Estimates for ideal, clean interfaces

According to ML-predicted r2SCAN+rVV10, the NbTe₄ (100) (P4/mcc)/Ti₉Se₂ (010) (Pbam) interface has an interface separation energy of 1.65 J/m2.
According to ML-predicted r2SCAN+rVV10, the CoSn (10-10) (P6/mmm)/ZrTe (10-10) (P-6m2) interface has an interface separation energy of 1.18 J/m2.
At the ML-predicted r2SCAN+rVV10 level, the K₂PtS₂ (001) (Immm)/Y₃GaO₆ (110) (Cmc2₁) interface shows an interface separation energy of 0.9 J/m2.
According to ML-predicted r2SCAN+rVV10, the YSi (001) (Cmcm)/IrGe₄ (0001) (P3₁21) interface has an interface separation energy of 2.34 J/m2.
At the ML-predicted r2SCAN+rVV10 level, P63/mmc Tm(0001) on Fm-3m Na2Se(111) (remark: this method failed a lab check: work of separation) shows an interface separation energy of 0.62 J/m2.
According to ML-predicted r2SCAN+rVV10, the SrAg₅ (0001) (P6/mmm)/CdCl₂ (0001) (R-3m) interface (remark: this method failed a lab check: work of separation) has an interface separation energy of 0.4 J/m2.
According to ML-predicted r2SCAN+rVV10, the YbHg (110) (Pm-3m)/AlGaN₂ (100) (Pmc2₁) [wurtzite (11-20)] interface (remark: this method failed a lab check: work of separation) has an interface separation energy of 1.61 J/m2.
At the ML-predicted r2SCAN+rVV10 level, the RuB₂ (001) (Pmmn)/Ru (10-11) (P6₃/mmc) interface shows an interface separation energy of 4.44 J/m2.
According to ML-predicted r2SCAN+rVV10, Fm-3m CdF2(110) on P63mc ZnO(11-20) has an interface separation energy of 1 J/m2.
At the ML-predicted r2SCAN+rVV10 level, the YZn (100) (Pm-3m)/NiSb (10-11) (P6₃/mmc) interface shows an interface separation energy of 3.17 J/m2.
At the ML-predicted r2SCAN+rVV10 level, the PtCoO₂ (0001) (R-3m)/MgBe₂N₂ (10-11) (P-3m1) interface (remark: this method failed a lab check: work of separation) shows an interface separation energy of 3.09 J/m2.
At the ML-predicted r2SCAN+rVV10 level, Fm-3m YSe(100) on P-3m1 Nd2O2Se(0001) (remark: this method failed a lab check: work of separation) shows an interface separation energy of 0.92 J/m2.
At the ML-predicted r2SCAN+rVV10 level, the PrCd (110) (Pm-3m)/ZrSi₂ (021) (Cmcm) interface shows an interface separation energy of 2.33 J/m2.
At the ML-predicted r2SCAN+rVV10 level, the Ca₂AsI (10-14) (R-3m)/ZnTe (100) (F-43m) interface shows an interface separation energy of 0.93 J/m2.
At the ML-predicted r2SCAN+rVV10 level, the LaPd₃ (100) (Pm-3m)/ZnGa₂Te₄ (001) (I-4) interface (remark: this method failed a lab check: work of separation) shows an interface separation energy of 1.99 J/m2.
According to ML-predicted r2SCAN+rVV10, Co(0001) on Ti-ended Ti2GaC(0001) (211 MAX structure) (remark: this method has passed no lab check, and failed one on pairs that react) has a work of interfacial separation per unit area of 4.9 J/m2.
According to ML-predicted r2SCAN+rVV10, Cmcm YSi(111) on C2/m In2Si2O7(010) (remark: this method failed a lab check: work of separation) has an interface separation energy of 2.13 J/m2.
At the ML-predicted r2SCAN+rVV10 level, the Hf (10-11) (P6₃/mmc)/Au (100) (Fm-3m) interface shows an interface separation energy of 4.2 J/m2.
At the ML-predicted r2SCAN+rVV10 level, the IrSi (101) (Pnma)/In (101) (I4/mmm) interface shows an interface separation energy of 1.96 J/m2.
According to ML-predicted r2SCAN+rVV10, Fddd TiGe2(001) on Pm-3m ScAl3(111) has an interface separation energy of 2.68 J/m2.
According to ML-predicted r2SCAN+rVV10, F-43m AlP(111)B on P63/m Sr3GaN3(0001) has an interface separation energy of 1.41 J/m2.
At the ML-predicted r2SCAN+rVV10 level, Pb(111) on ZrN(001) (rock salt structure) (remark: this method has passed no lab check, and failed one on pairs that react) shows a work of interfacial separation per unit area of 1.22 J/m2.
At the ML-predicted r2SCAN+rVV10 level, the CoAl (100) (Pm-3m)/TiC (100) (Fm-3m) interface shows an interface separation energy of 4.74 J/m2.
At the ML-predicted r2SCAN+rVV10 level, Pm-3m YPt3(110) on P3121 BaZnO2(01-12) (remark: this method failed a lab check: work of separation) shows an interface separation energy of 2 J/m2.
At the ML-predicted r2SCAN+rVV10 level, the PrScO₃ (101) (Pnma)/MgS (100) (Fm-3m) interface shows an interface separation energy of 1.13 J/m2.
According to ML-predicted r2SCAN+rVV10, the Zr (0001) (P6₃/mmc)/MgPd (111) (Pm-3m) interface has an interface separation energy of 3.33 J/m2.
At the ML-predicted r2SCAN+rVV10 level, the Mg (0001) (P6₃/mmc)/RbSmS₂ (0001) (R-3m) interface (remark: this method failed a lab check: work of separation) shows an interface separation energy of 0.19 J/m2.
At the ML-predicted r2SCAN+rVV10 level, the Rb₂Se (110) (Fm-3m)/HfSiO₄ (101) (I4₁/amd) interface shows an interface separation energy of 1.13 J/m2.
At the ML-predicted r2SCAN+rVV10 level, the Nb₂Se₃ (10-1) (P2₁/m)/MnPd (110) (P4/mmm) interface shows an interface separation energy of 1.38 J/m2.
According to ML-predicted r2SCAN+rVV10, the HfGe₂ (001) (Cmcm)/BaMg₂P₂ (0001) (P-3m1) interface (remark: this method failed a lab check: work of separation) has an interface separation energy of 0.95 J/m2.
According to ML-predicted r2SCAN+rVV10, P63/mmc Re(10-10) on Fddd Sc2Te3(001) (remark: this method failed a lab check: work of separation) has an interface separation energy of 1.49 J/m2.
According to ML-predicted r2SCAN+rVV10, the W₅Si₃ (101) (I4/mcm)/Mo₅Ge₃ (101) (I4/mcm) interface has an interface separation energy of 5.23 J/m2.